cubic Al1 Mg1 O8 V4 in F-43m, neutral v(O), O-rich by ML-DFT (r2SCAN) → defect formation energy 6.01 eV
1L WS2 contacted by As (0001) by ML-r2SCAN+rVV10 → unrelaxed work of separation 0.27 J/m²
1L MoSe2 contacted by W (100) by ML-r2SCAN+rVV10 → unrelaxed work of separation 2.07 J/m²
orthorhombic Ca3 Mg1 O4 in Cmmm, Y(Mg), in the growth that favours it most by ML-r2SCAN with HSE06 band edges (remark: further charges may be stable) → formation energy with Fermi level in mid gap -1.35 eV
monoclinic C8H12Br2O4 in P21/c, F(O) by ML-r2SCAN+rVV10 with HSE06 band edges (remark: further charges may be stable) → transition level above valence band (+1/0) 2.28 eV
orthorhombic As1 Ca3 P2 Ta2(110) surface in Cmcm by ML-RPBE → adsorption energy of N by RPBE -1.30 eV
Zn2SiO4 (21-31) with a Sb (0001) overlayer, coincidence cell 3 by ML-r2SCAN+rVV10 with HSE06 band edges (remark: this method failed a lab check) → electron barrier 1.83 eV
monoclinic Au2 In1 Pt2 Sm10 Zr1 in Cm, neutral V(Sm), Sm-rich by ML-DFT (r2SCAN) → defect formation energy 1.70 eV
4H-SiC/Nb0.8Ta0.2O1.6 interface by ML-r2SCAN with hybrid band edges (remark: a learned potential made the glass; this method failed a lab check) → electron barrier -0.40 eV
tetragonal Al4 Fe5 Mg1 in P4/mmm by ML-DFT (r2SCAN) → bulk modulus 117 GPa
CrCoWO6 in Pbcn by ML-r2SCAN+U → bulk modulus 227 GPa
ScSe2 in Pnma by ML-DFT (r2SCAN) → static permittivity 20.9
CaMgP2Se6 in P-6 by ML-r2SCAN+rVV10 → shear modulus 12.9 GPa
Pd(111) on Hf-ended SrHfO3(101) (orthorhombic perovskite structure) by ML-r2SCAN+rVV10 with HSE06 band edges → electron barrier 3.32 eV
orthorhombic In1 Sn4 Te5 in Immm by ML-r2SCAN+rVV10 → estimated band gap 0.00 eV
trigonal As1 Mg1 O6 V1 in P-31c by ML-PBEsol+U → electronic permittivity 5.91